Estimates, from a fitted model

Columns: ML-estimated band gap [electron-volts]; ML-estimated modulus of compression [gigapascals]
CdAgPS₄ is 2.7 38.7
VZn1.9Ni0.1N3 is 1.9 148
PH₅ICu₅ClO is 2.5 35.0
Y6CrO12 is 2.3 146
Cu₂GeSe₀.₈₉S₂.₁₁ is 1.5 75
Ca₀.₈₃Sn₀.₁₇S is 2.8 61
Ho2InS4Cl is 2.3 64
CsPbBrCl₂ is 2.7 18.9
ZnIn2Se2.92Te1.08 is 1.7 36.0
Na₂Ca₀.₀₆Cd₀.₉₄Ge₂Se₆ is 2.4 23.9
Mg₀.₂Zn₀.₈AlBO₄ is 6.4 188
Ca₂FeCl₀.₈₅I₀.₁₅O₃ is 2.2 86
InAgHg₂Te₄ is 0.19 38.3
Nd2CdIrO6 is 0.77 162
La₃AlS₆ is 2.8 69
HNaO₃Sr₂ (Immm, No. 71) is 4.6 55
Nd₂HfO₅ is 4.8 141
ErTa₂BiO₈ is 3.5 145
Sc(CuO)₃ is 2.2 119
VSb(SO₄)₂ is 2.5 28.9
As₃In₃Rh is 0.52 71
Rb₅Bi₂WCl₁₅ is 2.4 16.6
MgBeH₄O₄ is 6.9 48.5
NaZn3.96Be0.04As3 is 1.0 44.5